1. Na₃SiSe₃ (P2₁/c): ML-r2SCAN+rVV10 mean electron effective mass 0.66 electron masses
2. VN (100)/ML MoSi₂N₄ contact: ML-r2SCAN+rVV10 unrelaxed work of separation 0.44 J/m²